# Properties predicted by machine learning (not calculations)

Crystal  Space group  Functional  Static ε_r
NaBi(SeO4)2  P-1  ML-DFT (r2SCAN)  19
Bi2CuMnO6  Ibca, orthorhombic  ML-r2SCAN+U and HSE06  47
BaGe(TaO4)2  C2/m  ML-hybrid DFT (HSE06)  15
Na2LuGaB2O7  I-42m, tetragonal  ML-r2SCAN and HSE06  9
Y2Cu2SiO7  P-42_1m, tetragonal  ML-DFT (r2SCAN)  14
BaCaFe4O7  Cc, monoclinic  ML-r2SCAN+U and HSE06  16
MgB9O  R-3m, rhombohedral  ML-DFT (r2SCAN)  12
La4O4Se3  Amm2, orthorhombic  ML-DFT (r2SCAN)  24
SrSnOSe  Pnma, orthorhombic  ML-r2SCAN and r2SCAN+rVV10  15
Ag2Sb2TeSeS2  C2/m  ML-r2SCAN and r2SCAN+rVV10  80
TlGa5(OH)6F12  P-1  ML-DFT (r2SCAN)  8
Cs2HfS3  Cmcm  ML-r2SCAN and r2SCAN+rVV10  10
Al2GeO4  R-3m, rhombohedral  ML-r2SCAN+U and PBEsol+U  9
AgCdAlTe3  Cm, monoclinic  ML-DFT (r2SCAN)  10
Li2BaSnS4  I-42m, tetragonal  ML-DFT (r2SCAN)  10
barium phosphate (Ba3(PO4)2)  P-3, trigonal  ML-DFT (r2SCAN)  12